Estimated by a model fitted to DFT

{"formula": "polar orthorhombic HfO2", "case": "F atom at an interstitial site beside Sr in place of one Hf atom", "xc": "ML-estimated HSE06", "binding energy evaluated at the host's own trapped hole's level [eV]": 0.47}
{"formula": "Si2N2O", "sg": "Cmc21", "case": "nearest-neighbor pair of a V_Si vacancy and substitutional Zr on the Si sublattice", "xc": "ML-predicted HSE06", "remark": "shallow levels aren't counted", "ε(0/-1) referenced to the valence band edge [eV]": 2.45}
{"formula": "rutile GeO2", "case": "Na occupying one Ge site directly beside a single Na interstitial", "xc": "ML-HSE06", "binding energy of the -1 complex [eV]": 1.43}
{"formula": "SiGe, ordered as zinc blende (the real alloy is random)", "case": "N_Ge-Ni_i complex", "xc": "ML-estimated HSE06", "remark": "shallow levels aren't counted", "thermodynamic +1/0 level above the valence band [eV]": 0.14}
{"formula": "SiC", "sg": "P63mc", "case": "As_Si bound to a nearest-neighbour Si vacancy carrying total charge 0, 4H", "xc": "estimated r2SCAN", "migration barrier [eV]": 4.64}
{"formula": "theta-Al2O3", "case": "complex of an As_O substitution and an aluminum interstitial", "xc": "ML-HSE06", "binding energy for As_O(-1) + Al_i(+1) → As_O–Al_i(0) [eV]": 1.49}
{"formula": "ZrSiO4", "sg": "I41/amd", "case": "substitutional Ba on the Si sublattice paired with Fe replacing a Si atom", "xc": "estimated HSE06", "binding energy (positive if they attract) (Fermi level at mid-gap) [eV]": -0.38}
{"formula": "Ga2O3", "case": "N_int with charge -1, β-phase", "xc": "surrogate HSE06", "long-range migration barrier [eV]": 1.47}
{"formula": "alpha-quartz SiO2", "sg": "P3221", "case": "Ca in place of one Si atom next to interstitial O", "xc": "estimated HSE06", "binding energy (positive if they attract) (Fermi level at mid-gap) [eV]": 1.36}
{"formula": "Cu2O", "sg": "Pn-3m", "case": "nearest-neighbor pair of a Na_Cu substitution and an Al atom occupying a Cu site", "xc": "surrogate HSE06", "energy released by the reaction Al_Cu(0) + Na_Cu(0) → Al_Cu–Na_Cu(0) [eV]": 0.09}
{"formula": "wurtzite GaN", "sg": "P63mc", "case": "complex of the K_Ga substitutional defect and an interstitial F atom at nearest-neighbour separation", "xc": "estimated HSE06", "neutral binding energy [eV]": 1.7}
{"formula": "rutile TiO2", "case": "hafnium replacing a titanium atom next to selenium at an oxygen site", "xc": "ML-predicted HSE06", "binding energy (positive if they attract) (Fermi level at the host's own trapped hole's level) [eV]": 0.05}
{"formula": "YF3", "sg": "Pnma", "case": "interstitial tungsten diffusion, orthorhombic, charge +1", "xc": "ML-estimated r2SCAN", "migration barrier [eV]": 1.54}
{"formula": "BN", "sg": "F-43m", "case": "tungsten in place of one boron atom paired with zinc in place of one boron atom", "xc": "estimated HSE06", "remark": "shallow levels aren't counted", "location of ε(+2/+1) above the valence band edge [eV]": 2.21}
{"formula": "tetragonal SrTiO3", "case": "lutetium at a titanium site beside a potassium atom occupying a titanium site", "xc": "ML-estimated HSE06", "remark": "shallow levels aren't counted", "0/-2 charge-state transition energy above the VBM [eV]": 0.91}
{"formula": "diamond cubic Si", "sg": "Fd-3m", "case": "single Ni interstitial paired with the V_Si defect at nearest-neighbour distance", "xc": "ML-estimated HSE06", "binding energy (attraction positive) for v_Si(+1) + Ni_i(0) → v_Si–Ni_i(+1) [eV]": 1.3}
{"formula": "β-Si3N4", "sg": "P63/m", "case": "Br on N's site next to Se on N's site", "xc": "ML-estimated HSE06", "energy gain upon Br_N(0) + Se_N(-1) → Br_N–Se_N(-1) [eV]": 0.55}
{"formula": "cubic GaAs", "case": "Cd on Ga's site next to N on As's site", "xc": "surrogate HSE06", "binding energy for E_F pinned at the conduction band's bottom [eV]": 0.49}
{"formula": "baddeleyite (ZrO2)", "case": "nearest-neighbor pair of sulfur in place of one oxygen atom and lithium substituting for zirconium", "xc": "ML-HSE06", "binding energy for Li_Zr(-3) + S_O(0) → Li_Zr–S_O(-3) [eV]": 0.99}
{"formula": "germanium", "case": "chlorine interstitial next to interstitial chlorine", "xc": "estimated HSE06", "remark": "shallow levels aren't counted", "thermodynamic charge transition level (+2/0) from the valence band [eV]": 0.37}
{"formula": "bulk 2H-MoS2", "case": "Na_Mo-F_i complex", "xc": "ML-predicted HSE06", "remark": "shallow levels aren't counted", "-1/-2 level relative to the VBM [eV]": 0.35}
{"formula": "Sc2O3", "sg": "Ia-3", "case": "migration of interstitial Br, bixbyite, charge +1", "xc": "ML-estimated r2SCAN", "rate-limiting migration barrier [eV]": 1.54}
{"formula": "In0.5Ga0.5As, with In and Ga in alternate (001) planes (the real alloy is mostly random)", "case": "Si atom occupying a Ga site beside Mo replacing an In atom", "xc": "ML-predicted HSE06", "binding energy (positive if they attract) (Fermi level at mid-gap) [eV]": -0.29}
{"formula": "zinc-blende ZnSe", "case": "Ca_Zn-F_Se pair", "xc": "ML-estimated HSE06", "remark": "shallow levels aren't counted", "ε(+1/-1) above the valence band maximum [eV]": 2.22}